Estimates only: a machine-learned model predicted what each named method would give, and no value below is a calculation or measurement. Some random noise has been added.

For Mg on the Si sublattice at the plane of contact between Ga and Si (100) (remark: an idealized interface), the ML-r2SCAN segregation energy (final minus initial energy as the dopant leaves the semiconductor interior for the best interface site) is -2.37 eV.
The ML-HSE06 value of the vacancy-dopant cluster binding energy (amount by which the neutral cluster lies below all its isolated neutral parts) for a vacancy whose nearest neighbours include two B and one Sb in α-Ge is 1.7 eV.
The Eb for neutral pair from neutral constituents (positive if bound) for H on Si's site next to interstitial Ti in diamond cubic Si (Fd-3m), according to ML-HSE06, is 2.7 eV.
Within ML-HSE06, the complex binding energy for neutral defects (positive = bound) for a substitutional Pd impurity at the Si site next to a substitutional Sr impurity at the Si site in zincblende SiGe (ordered alloy) comes to 1.05 eV.
The ML-HSE06 functional places the E<sub>bind</sub> (neutral defects, positive means attraction) for a scandium–sulfur defect pair (Sc<sub>Ga</sub>–S<sub>i</sub>) in beta-Ga<sub>2</sub>O<sub>3</sub> at 0.8 eV.
The ML-r2SCAN prediction for the segregation energy (final minus initial energy as the dopant leaves the semiconductor interior for the best interface site) of a single Co interstitial at the interface that Si (110) forms with Au (fcc) (remark: an idealized interface) is -0.8 eV.
Evaluating the binding energy of the complex (neutral defects, isolated defects minus complex) for the Mo_Al–W_i complex in wurtzite aluminum nitride (P6_3mc) with ML-HSE06 gives 1.9 eV.
The ML-HSE06 number for the binding energy (positive if they attract) (between neutral defects) of a defect pair of P on a lattice site and Y on a lattice site (P_Si–Y_Si) in diamond cubic silicon is about 2.0 eV.
We consider an aluminum–boron defect pair (Al_i–B_i) in zircon (O4SiZr), for which the ML-HSE06 E_bind (neutral pair from neutral constituents, isolated defects minus complex) is -0.4 eV.
Estimated bulk-to-interface segregation energy for the Se-on-Si substitution in the interfacial region of V<sub>2</sub>Ga<sub>5</sub>/SiGe (100) (remark: an idealized interface) (ML-r2SCAN): -2.0 eV.
In the ML-HSE06 description of a pair made of N at a substitutional site and an O interstitial defect in diamond-cubic germanium, the binding energy of the complex (positive = bound) for neutral defects is 1.5 eV.
Result for the Rh (111)/LiGaO<sub>2</sub> (010) junction incorporating 1.0e15 atoms/cm² of C (remark: this method failed a lab check: a work of adhesion's change between two substrates), ML-r²SCAN+rVV10 level, work of adhesion (energy per area to part the interface into relaxed surfaces, leaving the impurity where the energy is lower): 2.1 J/m².
